Surrogate-model predictions

ML-r²SCAN+rVV10 predicts that Al$_3$Sc(111) deposited on zirconium monosilicide (210) (FeB type) (remark: this method has passed no lab check, and failed one on pairs that react) has a work of separation W$_{sep}$ of 2.5 J/m².